Estimates from a network trained on simulations for real and hypothetical materials.

| formula | space group | method | predicted smallest direct band-gap energy Eg,dir [eV] |
|---|---|---|---|
| BaAg₂F₄ | I4₁/a | ML-DFT-HSE06 | 3.48 |